ML estimates for possibly hypothetical materials:

When ordered GeS0.75Se0.25 (11-20) (R3m, rhombohedral) is calculated with ML-DFT (r2SCAN), the E_surf is 0.29 J m-2. When Cs3Ga13Sb10 (Pm-3) is calculated with ML-r2SCAN+rVV10, the modulus of rigidity is 32.3 GPa. When Pb7PdCr8O32 (P1) is calculated with ML-G0W0 with spin-orbit coupling, the estimated bandgap is 2.68 eV. We ran ML-r2SCAN+rVV10 on Se0.5Ga0.29S0.21 glass (remark: a learned potential made the glass) and found that its density is 4.12 g/cm^3. When 1L WSSe (S side down) on a VTe2 electrode is calculated with ML-r2SCAN+rVV10 with HSE06 band edges (remark: this method failed a lab check), the n-type Schottky barrier height is 0.84 eV. When C at the N position in HfZrBe2N4 (Pm-3n, cubic) is calculated with ML-r2SCAN with HSE06 band edges (remark: further charges may be stable), the trap level Et − Ev (0/1-) is 0.79 eV. We ran ML-DFT (r2SCAN) on Ca5Mg4Fe17Tc12 (P21212, orthorhombic) and found that its modulus of rigidity is 46.6 GPa. When Mg(NH3)2Br2 (Pnma, orthorhombic) is calculated with ML-r2SCAN+rVV10, the estimated bandgap is 4.88 eV.